Estimates, from a fitted model

Columns: ML-estimated electrical resistivity ρ [μΩ cm]; ML-estimated bulk modulus [GPa]; ML-estimated highest zone-centre phonon frequency [THz]
Sr$_{3}$NaN is 78, 20, 7.78
La$_{3}$AsAu$_{3}$ is 163, 72, 4.80
KLi$_{5}$Sn$_{4}$ (R3m) is 86, 27, 10.5
SmNi2As2 is 51, 110, 8.28
CeYMg is 116, 36, 5.88